Compound  Symmetry  Case  Method  100 × κ_C/(κ_P + κ_C)
K₄LaSbO₆  #5  for T = 300 K  ML-r2SCAN  14.7
ZnH2CuF8  Cmmm  at 300 K  ML-r2SCAN+U  14.0
yttrium tin chromium oxide Y₂SnCrO₆  #72  for T = 300 K  ML-r2SCAN+U  12.7
Ac₃AsO₃  #12  for T = 300 K  ML-r2SCAN  8.0
gallium aluminum phosphide Ga₃AlP₄  #215  for T = 300 K  ML-r2SCAN  0.2
SrV2O6  C2/c  at 300 K  ML-r2SCAN  24.7
barium hafnium oxide Ba₃HfO₅  #130  for T = 300 K  ML-r2SCAN  32.5
LiTi₂(PO₄)₃ (lithium titanium phosphate)  #167  for T = 300 K  ML-r2SCAN  37.5
calcium nickel palladium oxide CaNi₃Pd₂O₈  #130  for T = 300 K  ML-r2SCAN  3.4
Tl2MoF5  Pnma  at 300 K  ML-r2SCAN+U  43.7
cesium chromium sulfide CsCr₅S₈  #12  for T = 300 K  ML-r2SCAN  2.4
Rb4Cd3F10  I4/mmm  at 300 K  ML-r2SCAN  35.3
YN  Fm-3m  at 300 K  ML-r2SCAN  0.6
La₃AgGeTe₇  #173  for T = 300 K  ML-r2SCAN+rVV10  12.7
bismuth copper indium oxide Bi₂CuInO₆  #10  for T = 300 K  ML-r2SCAN+U  14.3
DyHS  #129  for T = 300 K  ML-r2SCAN+rVV10  1.1
Ba3Sr3Bi2AsP  Pnma  at 300 K  ML-r2SCAN+rVV10  26.0
CoGe (cobalt monogermanide)  #198  for T = 300 K  ML-r2SCAN  4.3
Ba₆TeSe₂S₃  #12  for T = 300 K  ML-r2SCAN+rVV10  4.9
Ca2PtTiO6  P21/c  at 300 K  ML-r2SCAN  8.8
calcium bismuth oxide CaBi₂O₆  #162  for T = 300 K  ML-r2SCAN  2.8
strontium bismuth copper oxide SrBi₃CuO₆  #26  for T = 300 K  ML-r2SCAN  19.9
manganese scandium oxide MnScO₃  #185  for T = 300 K  ML-r2SCAN+U  7.8
strontium calcium cadmium telluride Sr₁₅Ca₃Cd₂Te₂₀  #53  for T = 300 K  ML-r2SCAN+rVV10  9.9
ZrTa2O7  P1  at 300 K  ML-r2SCAN  12.1
CuCoBi4Se8  F-43m  at 300 K  ML-r2SCAN  19.6
BaGe₂O₅ (barium digermanate)  #64  for T = 300 K  ML-r2SCAN  8.1
SiTeSe  P1  at 300 K  ML-r2SCAN+rVV10  1.2
TiPtS4  C2/m  at 300 K  ML-r2SCAN+rVV10  0.6
yttrium copper selenide YCu₃Se₃  #162  for T = 300 K  ML-r2SCAN  17.2
MgVPO₆  #12  for T = 300 K  ML-r2SCAN  9.7
radium yttrium hydride RaYH₅  #33  for T = 300 K  ML-r2SCAN  6.0